Rough figures, taken from calculations and perturbed at random

With approximate hybrid DFT (HSE06), we obtain for a complex of a Cl-for-O substitution and a Ta-for-Zr substitution in monoclinic zirconium dioxide an association energy (EF = Ev + Eg/2, energy cost of separating the pair) of -0.16 eV.
With approximate hybrid DFT (HSE06), we obtain for a complex of an Au substitutional and a Te substitutional in silicon-I an association energy ((Au_{Si}–Te_{Si})⁻ from Au_{Si}⁻ + Te_{Si}⁰, energy cost of separating the pair) of 2.23 eV.